Estimates for ideal, clean interfaces

## hexagonal Ti2InN(0001) on rhombohedral CdCN2(01-12)
estimated r2SCAN+rVV10 results
remark: this method failed a lab check: work of separation
interfacial work of separation: 3.43 J/m2

## Cmc21 Zn2PN3(100) on Fd-3m C(111)
estimated r2SCAN+rVV10 results
interfacial work of separation: 1.89 J/m2